Approximate values: calculated results with some random noise added.

The short answer is that the approximate DFT-HSE06 metastable (+3/+4) defect level below the bottom of the conduction band for the N-Al pair (N(O)–Al(Ga)) in IGZO (InGaZnO4) (P2/m, long-range-ordered alloy) (remark: Al_Ga–N_O(+4) has rearranged away from the named sites; Al_Ga–N_O(+4) may not be converged) is about 1.2 eV.
For reference, the approximate DFT-HSE06 (-2/0) defect level above the top of the valence band for the N-Cl pair (N(O)–Cl(O)) in alpha-alumina (R-3c) (remark: the host may rearrange around Cl_O–N_O(-2); at or just beyond a band edge in HSE06) is 7.45 eV.
Within the approximate DFT-HSE06 approximation, the CBM of In0.25Ga0.75As relative to GaAs for the interface of In0.25Ga0.75As grown on (001) GaAs takes the value about -0.2 eV.
As for the vacancy-Sn pair (V(In)–Sn(In)) in IGZO (InGaZnO4) (P2/m, long-range-ordered alloy) (remark: the host may rearrange around Sn_In–v_In(+1)), the metastable (0/+1) defect level below the bottom of the conduction band with approximate DFT-HSE06 comes out at 1.5 eV.
With the approximate DFT-HSE06 functional, the (+2/+3) defect level above the top of the valence band for the C-P pair (C(i)–P(Si)) in 4H-silicon carbide (P63mc) works out to 0.09 eV.
Here the 3D migration barrier for F migration by the interstitial mechanism in Cu (Fm-3m, fcc) is given by approximate DFT-r2SCAN as about 0.23 eV.
Evaluating the binding energy of the complex for neutral pair from neutral constituents (energy cost of separating the pair) for the Y-Y pair (Y(La)–Y(La)) in hexagonal lanthanum oxide with approximate DFT-HSE06 gives about -0.3 eV.
Property: energy barrier for migration along [1 0 1]; system: diffusion of interstitial Co in hafnium oxide (HfO2) (P21/c, monoclinic, +2 charge state, unpaired electrons: 1) (remark: If the spin changes on the way, to 3 unpaired electrons, the barrier in r2SCAN could be as low as 3.10 eV; If the spin changes on the way, to 3 unpaired electrons, the barrier in HSE06 could be as low as 2.89 eV); approximate DFT-r2SCAN value: 2.44 eV.
The approximate DFT-r2SCAN result for the energy of segregation to the interface from within GaAs of Si in place of Al or Ga at the interface of Al0.25Ga0.75As on GaAs(001) (0.78×10¹⁴ per cm²) is 0.01 eV.
Next is diffusion of interstitial Ta in tungsten disulfide (WS2) (P63/mmc, bulk 2H, neutral, unpaired electrons: 5) (remark: If the spin changes on the way, to 1 unpaired electrons, the barrier in r2SCAN could be as low as 1.19 eV; If the spin changes on the way, to 1 unpaired electrons, the barrier in HSE06 could be as low as 1.63 eV; If the spin changes on the way, to 3 unpaired electrons, the barrier in r2SCAN could be as low as 1.25 eV; If the spin changes on the way, to 3 unpaired electrons, the barrier in HSE06 could be as low as 1.65 eV), where approximate DFT-r2SCAN puts the barrier to migration along the (0 0 1) plane at about 1.9 eV.
If you need the metastable (-2/-1) defect level below the bottom of the conduction band for F on O's site next to Y on Hf's site in HfZrO4 (Pc, an ordered alloy), approximate DFT-HSE06 gives 0.0 eV.
Q: What is the approximate HSE06 + SOC change in n-type Schottky barrier height for wide model 3 of the a-Ti0.50Si0.50/Si interface with Al_Si in plane 4 (site 3, 4 Si in the first shell)? A: about 0.32 eV.
The approximate r2SCAN+rVV10 result for the ideal work of separation of a cubic ScPt(110)/rhombohedral SrZrN2(10-14) stack (remark: this method failed a lab check: work of separation) is 1.58 J/m².
For reference, the approximate DFT-r2SCAN upper-bound migration barrier for 3D percolation for diffusion of interstitial Li in HZO (HfZrO4) (Pc, ordered ferroelectric, +1 charge state) is about 3.25 eV.
We report the approximate DFT-r2SCAN grain boundary segregation free energy for the Cu host with Fe solute at T = 450 K as -0.3 eV.
The short answer is that the approximate DFT-r2SCAN grain boundary segregation free energy for Ba in hcp Co at 600 K is about -1.17 eV.
